Output of a DFT surrogate for known or invented materials (not simulated directly):

Q: What does ML-DFT (r2SCAN) give for SnGaEr (100) (F$\bar{4}$3m)?
A: The mean tensile surface stress (τ$_{11}$ + τ$_{22}$)/2 is 1.0 N/m.

Q: What does ML-DFT (r2SCAN) give for Mn$_5$S$_2$Bi$_4$ (110) (P4/ncc)?
A: The mean tensile surface stress (τ$_{11}$ + τ$_{22}$)/2 is 0.2 N/m.

Task: estimate the ML-DFT (r2SCAN) result for CuScSi (010) (Pm).
Answer: mean tensile surface stress (τ$_{11}$ + τ$_{22}$)/2 0.6 N/m

Q: What does ML-DFT (r2SCAN) give for Ni$_3$Sc (100) (Pmmn)?
A: The mean tensile surface stress (τ$_{11}$ + τ$_{22}$)/2 is 1.8 N/m.

Q: What does ML-DFT (r2SCAN) give for Fe$_5$Sr$_6$O (01$\bar{1}$2) (R$\bar{3}$c)?
A: The mean tensile surface stress (τ$_{11}$ + τ$_{22}$)/2 is 0.4 N/m.

Task: estimate the ML-r2SCAN+rVV10 result for the (100) surface of Zr4As2TeNi (P2/m).
Answer: mean tensile surface stress (τ$_{11}$ + τ$_{22}$)/2 0.7 N/m

Q: What does ML-DFT (r2SCAN) give for Zn$_2$NBr (10$\bar{1}$4) (R$\bar{3}$m)?
A: The mean tensile surface stress (τ$_{11}$ + τ$_{22}$)/2 is 0.7 N/m.

Task: estimate the ML-r2SCAN+rVV10 result for Ca$_3$PTe$_2$ (131) (C2/m).
Answer: mean tensile surface stress (τ$_{11}$ + τ$_{22}$)/2 0.8 N/m

Task: estimate the ML-DFT (r2SCAN) result for Sn$_2$Ir (110) (Cmmm).
Answer: mean tensile surface stress (τ$_{11}$ + τ$_{22}$)/2 0.7 N/m

Q: What does ML-DFT (r2SCAN) give for CoMoB (210) (Pnma)?
A: The mean tensile surface stress (τ$_{11}$ + τ$_{22}$)/2 is 3.5 N/m.

Q: What does ML-DFT (r2SCAN) give for the (111) surface of ScRu2B2 (Fddd)?
A: The mean tensile surface stress (τ$_{11}$ + τ$_{22}$)/2 is 1.9 N/m.

Task: estimate the ML-DFT (r2SCAN) result for RhScF$_6$ (10$\bar{1}$1) (R$\bar{3}$).
Answer: mean tensile surface stress (τ$_{11}$ + τ$_{22}$)/2 -0.2 N/m

Task: estimate the ML-DFT (r2SCAN) result for Pd$_6$CsS$_2$ (2$\bar{1}$$\bar{1}$3) (P$\bar{3}$).
Answer: mean tensile surface stress (τ$_{11}$ + τ$_{22}$)/2 0.5 N/m

Q: What does ML-DFT (r2SCAN) give for Hf$_7$Ca$_2$O$_{16}$ (11$\bar{2}$3) (R$\bar{3}$)?
A: The mean tensile surface stress (τ$_{11}$ + τ$_{22}$)/2 is 3.4 N/m.

Q: What does ML-DFT (r2SCAN) give for Lu$_6$S$_5$ (131) (C2/m)?
A: The mean tensile surface stress (τ$_{11}$ + τ$_{22}$)/2 is 1.9 N/m.

Q: What does ML-DFT (r2SCAN) give for Na$_2$CoSe$_2$O$_8$ (001) (P$\bar{1}$)?
A: The mean tensile surface stress (τ$_{11}$ + τ$_{22}$)/2 is 0.1 N/m.

Q: What does ML-DFT (r2SCAN) give for the (0001) surface of Sr6BiO12 (R-3)?
A: The mean tensile surface stress (τ$_{11}$ + τ$_{22}$)/2 is 1.0 N/m.

Q: What does ML-r2SCAN+U give for WCs$_3$Cl$_7$ (001) (P4/mbm)?
A: The mean tensile surface stress (τ$_{11}$ + τ$_{22}$)/2 is 0.0 N/m.

Task: estimate the ML-DFT (r2SCAN) result for Fe$_2$Ca$_3$P$_{14}$ (001) (Pm).
Answer: mean tensile surface stress (τ$_{11}$ + τ$_{22}$)/2 0.3 N/m

Q: What does ML-DFT (r2SCAN) give for the (100) surface of Sr2YSbO6 (P21/c)?
A: The mean tensile surface stress (τ$_{11}$ + τ$_{22}$)/2 is 1.0 N/m.

Q: What does ML-DFT (r2SCAN) give for the (10-12) surface of Th2TiC3 (P-3m1)?
A: The mean tensile surface stress (τ$_{11}$ + τ$_{22}$)/2 is 2.1 N/m.

Task: estimate the ML-DFT (r2SCAN) result for AlTc (101) (P4/nmm).
Answer: mean tensile surface stress (τ$_{11}$ + τ$_{22}$)/2 2.7 N/m

Task: estimate the ML-DFT (r2SCAN) result for face-centered cubic Ru (100).
Answer: mean tensile surface stress (τ$_{11}$ + τ$_{22}$)/2 3.0 N/m

Q: What does ML-r2SCAN+rVV10 give for the (111) surface of Na2PtF6 (I4/mcm)?
A: The mean tensile surface stress (τ$_{11}$ + τ$_{22}$)/2 is 0.2 N/m.

Task: estimate the ML-r2SCAN+rVV10 result for Zr$_5$P$_3$ (11$\bar{2}$2) (P6$_3$/mcm).
Answer: mean tensile surface stress (τ$_{11}$ + τ$_{22}$)/2 2.1 N/m

Q: What does ML-r2SCAN+rVV10 give for YKH$_4$P$_4$O$_{14}$ (010) (P$\bar{1}$)?
A: The mean tensile surface stress (τ$_{11}$ + τ$_{22}$)/2 is 0.3 N/m.

Q: What does ML-r2SCAN+rVV10 give for Ag$_2$Tl$_4$SbTe$_4$As (001) (C2/c)?
A: The mean tensile surface stress (τ$_{11}$ + τ$_{22}$)/2 is 0.2 N/m.

Task: estimate the ML-r2SCAN+rVV10 result for BaKP$_3$O$_9$ (011) (P$\bar{1}$).
Answer: mean tensile surface stress (τ$_{11}$ + τ$_{22}$)/2 0.3 N/m

Task: estimate the ML-DFT (r2SCAN) result for Rh$_2$Mg$_3$La$_2$ (001) (C2/m).
Answer: mean tensile surface stress (τ$_{11}$ + τ$_{22}$)/2 0.7 N/m

Q: What does ML-DFT (r2SCAN) give for Cu$_3$Ni (211) (Pm$\bar{3}$m)?
A: The mean tensile surface stress (τ$_{11}$ + τ$_{22}$)/2 is 1.9 N/m.

Task: estimate the ML-r2SCAN+U result for Ti$_4$SiTe$_5$ (100) (C2/m).
Answer: mean tensile surface stress (τ$_{11}$ + τ$_{22}$)/2 0.3 N/m

Q: What does ML-r2SCAN+U give for Fe$_2$Rb$_4$O$_5$ (001) (P2$_1$/c)?
A: The mean tensile surface stress (τ$_{11}$ + τ$_{22}$)/2 is 0.3 N/m.